Task: estimate the ML-DFT (r2SCAN) result for AgBiPtS3 (space group #19).
Answer: minimal lattice thermal conductivity (k_min) 0.42 W/(m·K)

Task: estimate the ML-r²SCAN+rVV10 result for Cd2SeTe2Zn (space group #36).
Answer: minimal lattice thermal conductivity (k_min) 0.40 W/(m·K)